Q: What does ML-r2SCAN give for YHfNi2As2 (P2221)?
A: The sunlight absorbed by an opaque piece is 54.1 %.

Q: What does ML-r2SCAN give for Zr3BAs (Cmcm, orthorhombic)?
A: The sunlight absorbed by an opaque piece is 49.6 %.

Task: estimate the ML-r2SCAN result for V4AlC2P (P-6m2).
Answer: sunlight absorbed by an opaque piece 46.4 %

Task: estimate the ML-r²SCAN+rVV10 result for AgOs2O2Cl6 (Cm, monoclinic).
Answer: sunlight absorbed by an opaque piece 63.7 %